Estimated by a model fitted to DFT

{"formula": "bixbyite In2O3", "sg": "Ia-3", "case": "vacancy of In next to interstitial Cr", "xc": "estimated HSE06", "remark": "shallow levels aren't counted", "thermodynamic 0/-1 level above the valence band [eV]": 2.07}
{"formula": "bulk 2H-WSe2", "case": "Mo on W's site next to interstitial Ni", "xc": "ML-predicted HSE06", "remark": "shallow levels aren't counted", "energy of the +1/0 transition above the valence band top [eV]": 0.79}
{"formula": "alpha-Al2O3", "sg": "R-3c", "case": "Ba in place of one Al atom next to a C atom occupying an Al site", "xc": "surrogate HSE06", "remark": "shallow levels aren't counted", "-1/-2 charge-state transition energy above the VBM [eV]": 5.46}
{"formula": "cubic CaF2", "case": "one Y atom in place of a host Ca atom directly beside an interstitial Cr atom", "xc": "ML-estimated HSE06", "remark": "shallow levels aren't counted", "+2/+1 thermodynamic level (from VBM) [eV]": 5.67}
{"formula": "β-Ga2O3", "case": "N on O's site next to interstitial Ni", "xc": "ML-HSE06", "remark": "shallow levels aren't counted", "+2/+1 charge-state transition energy above the VBM [eV]": 1.36}
{"formula": "hexagonal La2O3", "case": "As_O-V_O complex", "xc": "estimated HSE06", "remark": "shallow levels aren't counted", "transition level above valence band (+3/+1) [eV]": 2.27}
{"formula": "HfO2", "sg": "Pca21", "case": "La at a Hf site next to Re at a Hf site", "xc": "surrogate HSE06", "remark": "shallow levels aren't counted", "transition level above valence band (-2/-3) [eV]": 5.06}
{"formula": "diamond", "case": "substitutional Au on the C site directly beside Al on the C sublattice", "xc": "surrogate HSE06", "remark": "shallow levels aren't counted", "energy of the -1/-2 transition above the valence band top [eV]": 3.3}
{"formula": "Si-I", "case": "In on the Si site paired with interstitial Mn", "xc": "ML-estimated HSE06", "remark": "shallow levels aren't counted", "(+1/0) level measured from the valence band maximum [eV]": 0.84}
{"formula": "wurtzite ZnO", "case": "Fe_Zn-O_Zn complex", "xc": "ML-estimated HSE06", "remark": "shallow levels aren't counted", "thermodynamic charge transition level (+1/0) from the valence band [eV]": 1.54}
{"formula": "4H-SiC", "sg": "P63mc", "case": "one Bi atom in place of a host C atom as a nearest neighbour of Ge on the Si sublattice", "xc": "ML-estimated HSE06", "remark": "shallow levels aren't counted", "transition level above valence band (+1/-1) [eV]": 2.59}
{"formula": "wurtzite GaN", "sg": "P63mc", "case": "nearest-neighbour pair of a single P atom replacing Ga and one F atom in place of a host N atom", "xc": "ML-estimated HSE06", "remark": "shallow levels aren't counted", "(+2/0) level measured from the valence band maximum [eV]": 2.76}
{"formula": "bixbyite Sc2O3", "case": "Lu-on-Sc substitution directly beside a single H interstitial", "xc": "estimated HSE06", "remark": "shallow levels aren't counted", "transition level above valence band (+1/-1) [eV]": 3.75}
{"formula": "anatase TiO2", "case": "complex of substitutional indium on the titanium sublattice and a Na_Ti substitution", "xc": "estimated HSE06", "remark": "shallow levels aren't counted", "+1/0 level, VBM-referenced [eV]": 0.78}
{"formula": "2H-MoS2", "case": "Al-on-Mo substitution adjacent to Cl on the S sublattice", "xc": "ML-predicted HSE06", "remark": "shallow levels aren't counted", "0/-1 level, VBM-referenced [eV]": 0.03}
{"formula": "α-quartz SiO2", "sg": "P3221", "case": "vacant Si site next to a H_i interstitial", "xc": "ML-predicted HSE06", "remark": "shallow levels aren't counted", "-1/-2 level, VBM-referenced [eV]": 4.89}
{"formula": "zinc-blende SiGe", "sg": "F-43m", "case": "interstitial Li as a nearest neighbour of P occupying one Ge site, an ordered alloy", "xc": "surrogate HSE06", "remark": "shallow levels aren't counted", "+2/0 level relative to the VBM [eV]": 0.79}
{"formula": "β-Si3N4", "sg": "P63/m", "case": "Ga on N's site next to S on N's site", "xc": "estimated HSE06", "remark": "shallow levels aren't counted", "ε(-1/-2) above the valence band maximum [eV]": 5.27}
{"formula": "zinc-blende GaAs", "case": "Br on As's site next to a vacancy of As", "xc": "surrogate HSE06", "remark": "shallow levels aren't counted", "energy of the +3/+1 transition above the valence band top [eV]": 0.19}
{"formula": "rhombohedral LaAlO3", "case": "Ca_Al-Cd_Al pair", "xc": "ML-predicted HSE06", "remark": "shallow levels aren't counted", "transition level for -1/-2 relative to the VBM [eV]": 0.92}
{"formula": "baddeleyite (ZrO2)", "case": "nearest-neighbor pair of Ti at a Zr site and a Ti_Zr substitution", "xc": "surrogate HSE06", "remark": "shallow levels aren't counted", "transition level above valence band (-1/-2) [eV]": 3.96}
{"formula": "rock-salt MgO", "case": "Be_Mg-Na_Mg complex", "xc": "ML-estimated HSE06", "remark": "shallow levels aren't counted", "position of the +1/0 level above the VBM [eV]": 0.13}
{"formula": "hafnon, HfSiO4", "case": "tantalum in place of one hafnium atom beside substitutional arsenic on the oxygen sublattice", "xc": "ML-estimated HSE06", "remark": "shallow levels aren't counted", "location of ε(+4/+3) above the valence band edge [eV]": 1.21}
{"formula": "tetragonal SrTiO3", "case": "Mo on Ti's site next to Re on Ti's site", "xc": "ML-HSE06", "remark": "shallow levels aren't counted", "position of the +3/+2 level above the VBM [eV]": 2.65}